The room-temperature ML-estimated static dielectric constant for HoTiNbO6 [Pbcn] is approximately 24.
<!-- Zn$_2$Se$_3$O$_8$ ML-estimated zero-frequency dielectric constant: 11 -->
Assume the ML-estimated static relative permittivity of ZnRh4O7 is 23.
Se$_3$HfO$_8$ has an ML-estimated low-frequency dielectric constant that is 5.0.